These calculated values have been blurred a little, so none is exact

## cubic BN (No. 216), nitrogen vacancy neighboring a substitutional carbon impurity at the nitrogen site
approximate HSE06 results
remark: C_N–v_N can rearrange into a lower defect; v_N can rearrange into a lower defect
binding energy (positive if they attract) (C_N(-1) + v_N(-1) → C_N–v_N(-2)): -0.27 eV

## wurtzite AlN, substitutional silicon impurity at the aluminum site neighboring a substitutional boron impurity at the aluminum site
approximate HSE06 results
transition level above valence band (0/-1): 4.71 eV

## C (Fd-3m), B on C's site next to Ge on C's site
approximate HSE06 results
binding energy (positive if they attract) (B_C(-1) + Ge_C(0) → B_C–Ge_C(-1)): -0.58 eV

## wurtzite GaN (No. 186), substitutional sulfur impurity at the nitrogen site neighboring a substitutional carbon impurity at the gallium site
approximate HSE06 results
binding energy (positive if they attract) (C_Ga(+1) + S_N(+1) + e⁻ → C_Ga–S_N(+1)): 0.93 eV

## cubic Cu2O (No. 224), substitutional nitrogen impurity at the oxygen site neighboring a substitutional nitrogen impurity at the oxygen site
approximate HSE06 results
transition level above valence band (-1/-2): 1.28 eV

## 3C-GaP, substitutional zinc impurity at the gallium site neighboring a substitutional cadmium impurity at the gallium site
approximate HSE06 results
binding energy (positive if they attract) (Cd_Ga(-1) + Zn_Ga(-1) + 2 h⁺ → Cd_Ga–Zn_Ga(0)): 0.27 eV

## β-Si3N4 (No. 176), substitutional magnesium impurity at the silicon site neighboring a substitutional aluminum impurity at the silicon site
approximate HSE06 results
binding energy (positive if they attract) (Fermi level at mid-gap): -1.51 eV

## hafnon (HfSiO4), oxygen vacancy neighboring a substitutional yttrium impurity at the hafnium site
approximate HSE06 results
binding energy (positive if they attract) (Y_Hf(-1) + v_O(+2) → Y_Hf–v_O(+1)): 1.35 eV

## beta-Ga2O3 (C2/m), Be on Ga's site next to interstitial Ga
approximate HSE06 results
remark: Be_Ga–Ga_i(+2) has rearranged away from the named sites
binding energy (positive if they attract) (Be_Ga(-1) + Ga_i(+3) → Be_Ga–Ga_i(+2)): 2.79 eV

## A-La2O3, substitutional zirconium impurity at the lanthanum site neighboring a substitutional fluorine impurity at the oxygen site
approximate HSE06 results
transition level above valence band (+2/+1): 4.92 eV

## monoclinic HfZrO4 (No. 7), substitutional tungsten impurity at the hafnium site neighboring a substitutional lanthanum impurity at the zirconium site, ordered alloy
approximate HSE06 results
remark: some electrons of La_Zr–W_Hf(-5) may be the host's own; La_Zr–W_Hf(-5) may not be converged; La_Zr–W_Hf(-7) may not be converged; some electrons of La_Zr–W_Hf(-7) may be the host's own; the host may rearrange around La_Zr–W_Hf(-7)
transition level above valence band (-5/-7): 5.25 eV

## cubic GaAs (No. 216), nickel hopping between interstitial positions, zinc-blende, neutral charge state
approximate HSE06 results
migration barrier (in all three dimensions): 0.22 eV

## monoclinic ZrO2 (No. 14), lanthanum hopping between interstitial positions, monoclinic, 3+ charge state
approximate r²SCAN results
migration barrier (along [1 -1 0]): 1.35 eV

## monoclinic HfO2 (No. 14), oxygen vacancy neighboring a substitutional nitrogen impurity at the oxygen site
approximate HSE06 results
transition level above valence band (0/-1): 3.63 eV

## tetragonal rutile SnO2, substitutional tantalum impurity at the tin site neighboring a substitutional antimony impurity at the tin site
approximate HSE06 results
binding energy (positive if they attract) (Fermi level at mid-gap): -0.64 eV

## monoclinic InGaZnO4 (No. 10), indium vacancy neighboring a substitutional silicon impurity at the gallium site, ordered alloy
approximate HSE06 results
remark: Si_Ga–v_In can rearrange into a lower defect
transition level above valence band (-1/-2): 1.53 eV

## LaAlO3 (R-3c), Ta migration by the interstitial mechanism, rhombohedral, charge +5
approximate HSE06 results
remark: In r2SCAN a form with the displaced host atom further from the guest, or the host further rearranged, lies up to 0.7 eV below the lowest compact form
migration barrier (in all three dimensions): 4.48 eV

## hexagonal WSe2 (No. 194), palladium hopping between interstitial positions, bulk 2H, neutral charge state
approximate HSE06 results
migration barrier (within the (0 0 1) plane): 1.29 eV

## corundum (Al2O3), oxygen vacancy neighboring a substitutional germanium impurity at the aluminum site
approximate HSE06 results
remark: Ge_Al–v_O can rearrange into a lower defect
binding energy (positive if they attract) (Ge_Al(-2) + v_O(0) → Ge_Al–v_O(-2)): 2.29 eV

## cubic Y2O3 (No. 206), palladium hopping between interstitial positions, bixbyite, 2+ charge state, unpaired electrons: 2
approximate r²SCAN results
remark: If the spin changes on the way, to 0 unpaired electrons, the barrier in r2SCAN could be as low as 1.27 eV; If the spin changes on the way, to 0 unpaired electrons, the barrier in HSE06 could be as low as 1.28 eV
migration barrier (in all three dimensions): 2.08 eV

## diamond-cubic Ge (Fd-3m), Ga on Ge's site next to In on Ge's site
approximate HSE06 results
binding energy (positive if they attract) (Ga_Ge(-1) + In_Ge(-1) + 2 h⁺ → Ga_Ge–In_Ge(0)): 0.02 eV

## trigonal SiO2 (No. 154), lithium hopping between interstitial positions, α-quartz, 1+ charge state
approximate r²SCAN results
migration barrier (along [0 0 1]): 0.73 eV

## tetragonal TiO2 (No. 141), iron hopping between interstitial positions, anatase, 3+ charge state, unpaired electrons: 5
approximate r²SCAN results
migration barrier (in all three dimensions): 0.75 eV

## bixbyite In2O3 (Ia-3), Hf on In's site next to N on O's site
approximate HSE06 results
binding energy (positive if they attract) (Fermi level at the conduction band's bottom): 0.88 eV